Values estimated by a neural network for materials that may not exist (not simulated directly).

crystal & space group & case & method & remark & result \\
\hline
ZrSi2 on GaP(110) & - & - & ML-r2SCAN meta-GGA & - & specific interfacial energy 0.6 J m⁻² \\
amorphous Y61B19Sr13W7 oxide & - & - & ML-r2SCAN with HSE06's shift & a learned potential made the glass; this method failed a lab check & estimated Tauc optical gap 4.6 eV \\
silicon yttrium titanium oxide glass (Y/(Si+Y+Ti) = 0.47, Ti/(Si+Y+Ti) = 0.05) & - & - & ML-r2SCAN meta-GGA & a learned potential made the glass & estimated band gap (tail states included) 3.7 eV \\
Mn3CdGa2Cu2Se8 & C2/m & (120) surface, from the bulk band edges & ML-r2SCAN meta-GGA & - & E$_{vac}$ − E$_{VBM}$ 5.2 eV \\
Zr(0001)/Sr-terminated SrZrO$_3$(010) interface & - & - & ML-r2SCAN+rVV10 & this method failed a lab check & W$_{sep}$ 1.5 J m⁻² \\
In$_{0.25}$Al$_{0.625}$Ga$_{0.125}$Sb/AlSb heterojunction, coherently strained to (001)-oriented GaSb & - & - & ML-HSE06 + spin-orbit coupling & this method failed a lab check & ΔE$_v$ (In$_{0.25}$Al$_{0.625}$Ga$_{0.125}$Sb relative to AlSb) 0.3 eV \\
V2SiAs & Cmcm & - & ML-r2SCAN meta-GGA & - & modulus of rigidity 94 GPa \\
orthorhombic Al$_5$LaMg$_7$ & Imm2, no. 44 & - & ML-r2SCAN meta-GGA & - & plasma frequency 4.6 eV \\
Na5GaGe2 & Ibam & - & ML-r2SCAN meta-GGA & - & average linear thermal expansion coefficient at 300 K 33 ×10⁻⁶ K⁻¹ \\
Se-B-Si glass (33 at.% B and 4 at.% Si, balance Se) & - & - & ML-r2SCAN+D3 & a learned potential made the glass & estimated band gap excluding tail states 2.2 eV \\
Bi dissolved in Ni at 700 K & - & - & ML-r2SCAN meta-GGA & - & free energy of grain boundary segregation -1.1 eV \\
tantalum magnesium silicon oxide glass (Mg/(Ta+Mg+Si) = 0.4, Si/(Ta+Mg+Si) = 0.2) & - & - & ML-r2SCAN meta-GGA & a learned potential made the glass & estimated band gap (tail states included) 3.9 eV \\
Co(OH)F & R3m & - & ML-HSE06 hybrid DFT & - & high-frequency dielectric constant ε$_∞$ 2.6 \\
Sm2BiTePdO9 & P4 & - & ML-r2SCAN meta-GGA & - & effective mass of electrons 5 m_e \\
monoclinic C$_{12}$H$_8$NiBr$_2$N$_2$O$_4$ & P2$_1$/c, no. 14 & - & ML-r2SCAN+rVV10 & - & hole eff. mass 6 m_e \\
orthorhombic CeO$_8$UY$_2$ & Pmmm, no. 47 & - & ML-r2SCAN meta-GGA & - & hole eff. mass 1.6 m_e \\